# Predictions of a model fitted to DFT for real and hypothetical materials (not calculations)

ML-GW (G0W0@r2SCAN) run on Zn5Cd9Hg6P40 (space group Cm) finished: estimated bandgap energy = 1.56 eV
ML-DFT (r2SCAN) run on Zr₄Si₂In₅ (space group P2/m) finished: plasma energy = 2.77 eV
ML-DFT (r2SCAN) run on K4Rb2Al3Ga3Se12 (space group C2) (remark: without LO-TO splitting) finished: highest phonon wavenumber at q = 0 (without LO–TO splitting) = 391 cm⁻¹
an ML model of the study of a defect (r2SCAN, against HSE06's band edges) run on AgGeSiP3 (space group Cm), interstitial H (remark: further charges may be stable) finished: E_form (mid-gap Fermi level, growth conditions favoring the defect) = 1.49 eV
ML-r2SCAN+rVV10 with HSE06 band edges run on rhombohedral GaF₃ (101̄4)/cubic Si (110), coincidence cell 3 finished: VBO (film − the substrate) = -6.07 eV
ML-DFT (r2SCAN) run on Ir (space group Fm3̄m), silicon dissolved at low concentration finished: ΔH_sol (elemental solute reference) = -0.43 eV
ML-r2SCAN+rVV10 run on SnW₂O₆ (space group Pc) finished: formation energy per atom = -2.10 eV/atom
ML-r2SCAN+rVV10 run on Ta₂Si (101)–RuAl (110) interface (remark: this method failed a lab check) finished: ideal work of separation = 4.48 J m-2
ML-r2SCAN+U run on HfCu₂O₃(010) surface (space group Pmmn) finished: surface energy γ = 0.62 J m-2
ML-r2SCAN+rVV10 run on C13H12FN3O4 (space group Cc) finished: effective mass of electrons = 9.5 m_e
ML-RPBE run on PtMn₂Si(100) surface (space group P2₁) finished: RPBE adsorption energy of C = 2.55 eV
ML-DFT (r2SCAN) run on ordered GeTe₀.₄S₁.₆(100) surface (space group I4̄) finished: IP = 5.84 eV
ML-HSE06+SOC run on Al₀.₃₇₅Ga₀.₆₂₅P₀.₅Sb₀.₅/InAs on a (001) GaSb substrate (remark: this method failed a lab check) finished: CBO (second layer − the first layer) = -0.83 eV
ML-r2SCAN+rVV10 run on non-crystalline Ag₀.₆₆As₀.₁₈Se₀.₁₆ (remark: a learned potential made the glass) finished: tensile modulus = 44.9 GPa
ML-DFT (r2SCAN) run on LaCdCoCu2As3Pt2 (space group P3m1) finished: estimated bandgap energy = 0.00 eV
ML-DFT (r2SCAN) run on SnCa₂As₂(100) surface (space group P4/mbm) finished: workfunction = 3.72 eV
ML-r2SCAN+rVV10 run on CsBeSbTe3 (space group Cmc21), (001) surface finished: surface energy γ = 0.27 J m-2
ML-hybrid DFT (HSE06) run on SrTa8Se7S8 (space group P3m1) finished: estimated bandgap energy = 0.00 eV
ML-DFT (r2SCAN) run on face-centered cubic Rh, zirconium dissolved at low concentration finished: ΔH_sol (elemental solute reference) = -2.34 eV
ML-DFT (r2SCAN) run on Mg₂P₂O₇(010) surface (space group P1̄), from the bulk band edges finished: IP = 7.81 eV
ML-r2SCAN+U run on Cr₅Zn₂Al₅Mg₃O₂₀ (space group F4̄3m) finished: effective mass (holes) = 10.4 m_e
ML-RPBE run on In₂TeSe₄(201̄) surface (space group C2/m) finished: OH adsorption energy (RPBE) = 1.08 eV
ML-hybrid DFT (HSE06) run on Ruddlesden-Popper CdRb₂Cl₄, Li at the Cd position (remark: further charges may be stable) finished: acceptor ionization energy (0/-) = 0.88 eV
ML-hybrid DFT (HSE06) run on LaCeBr6 (space group P-6), (11-21) surface, from the bulk band edges finished: IP = 7.36 eV